Surrogate-model predictions

Formula  Functional  Remark  W_sep [J/m2]
P63/mmc Al5C3N(0001) on Fd-3m ZnGa2O4(111)  surrogate r2SCAN+rVV10  -  2
monoclinic MoO₂(010) on top of Ti₃Al(0001)  surrogate r2SCAN+rVV10  -  4.25
Fe₂B(001) on top of PdCu₃(100)  surrogate r2SCAN+rVV10  -  4.37
V₂B₃(010) on top of PdGe(011)  surrogate r2SCAN+rVV10  -  3.16
Yb(111) on top of CoSn₂(101)  surrogate r2SCAN+rVV10  -  2.04
Ga(010) coating on tetragonal zirconia-type HfO₂(101)  surrogate r2SCAN+rVV10  this method failed a lab check: a work of adhesion's change between two substrates  0.75
Au(110) on top of MgAg(110)  surrogate r2SCAN+rVV10  -  2.61
CaAg(001) on top of Fe₄N(100)  surrogate r2SCAN+rVV10  -  2.43
FeSi(100) on top of FeF₂(001)  surrogate r2SCAN+rVV10  -  1.83
RbGeI₃(100) on top of LaCuO₂(011̄2)  surrogate r2SCAN+rVV10  -  0.43
BaWO₄(001) on top of Sr₃Sn₂O₇(100)  surrogate r2SCAN+rVV10  -  0.93
HoTl(111) on top of Ta₃AlC₂(0001)  surrogate r2SCAN+rVV10  -  3.27